Values estimated by a neural network for known or invented materials (not first-principles results).

Crystal	Symmetry	System	Functional	Remark	Result
W2Si	P-31m	-	ML-r²SCAN	-	intrinsic resistivity at 300 K 57 μΩ·cm
Ga2SiTe	I-42d	-	ML-HSE06	-	electronic contribution to the dielectric constant 11.5
LaPr2Se4I	P4/mmm	-	ML-r²SCAN	-	valence-band hole effective mass 0.65 m_e
Mg8Sc8In7BiSe32	Pc	-	ML-HSE06	-	predicted E_g 2.11 eV
Y on ZnO(0001)	-	-	ML-r²SCAN with HSE06 band edges	this method failed a lab check	electron injection barrier 0.13 eV
CsB4C2N3	C2/c	-	ML-r²SCAN	-	valence-band hole effective mass 0.85 m_e
V2Si2O7	P-31m	-	ML-GW (G₀W₀@r²SCAN)	-	predicted E_g 2.59 eV
NbTl2Ni2S4	Pm	-	ML-HSE06	-	predicted E_g 0.08 eV
RbLaO2(10-14) covered by hexagonal C(0001), coincidence cell 2	-	-	ML-r²SCAN+rVV10 with HSE06 band edges	this method failed a lab check	electron injection barrier 3.99 eV
LiReO4	P-1	-	ML-r²SCAN	-	average linear thermal expansion coefficient at 300 K 23.1 ppm/°C
PbSnO3/K0.5Ag0.5Ta0.25Nb0.75O3 heterojunction, pseudomorphic on SrTiO3(001)	-	-	an ML model of a dielectric-dependent hybrid + SOC	this method failed a lab check	CBO (second layer relative to the first layer) -0.65 eV
Ge10Te76S14 glass (at.%)	-	-	ML-r²SCAN+rVV10	a learned potential made the glass	formation energy 0.06 eV/atom
Ba5LaTaNbAlO13	P1	-	ML-HSE06	-	electronic contribution to the dielectric constant 3.93
Ga3Ag3Br4Cl8	P-42c	-	ML-r²SCAN+D4	-	incompressibility 12.6 GPa
Mg2Zn3SeS4	I-4m2	Br_Se	ML-r²SCAN with HSE06 band edges	further charges may be stable	(0/+1) CTL above the VBM 3.38 eV
amorphous Al48Ga43Te9 oxide	-	-	ML-r²SCAN+rVV10	a learned potential made the glass	formation energy -2.51 eV/atom
CaMgGaNO	P4/nmm	-	ML-r²SCAN+U	-	G-modulus 75 GPa
(210)-oriented AgCrO3 surface	Pm-3m	-	ML-r²SCAN	-	surface formation energy 0.56 J m⁻²
BL HfCoS4	-	-	ML-r²SCAN+rVV10	this method failed a lab check	work of adhesion 0.356 J m⁻²
Na6LiBa2	C2/m	-	ML-r²SCAN+rVV10	-	incompressibility 8.9 GPa
AuGa4Sb2	C2/m	-	ML-r²SCAN+rVV10	-	plasma energy ħω_p 4.82 eV
rock salt-structured VN(001)–Hf(0001) interface	-	-	ML-r²SCAN+rVV10	this method failed a lab check	interfacial work of separation 3.32 J m⁻²
BiCuS2(001)/cubic C(111) stack, coincidence cell 2	-	-	ML-r²SCAN+rVV10 with HSE06 band edges	-	VBO (film relative to the substrate) 0.78 eV
Si0.47Y0.32Ti0.21O1.32N0.35 glass	-	-	ML-r²SCAN	a learned potential made the glass	predicted band gap E_g including band-tail states 2.51 eV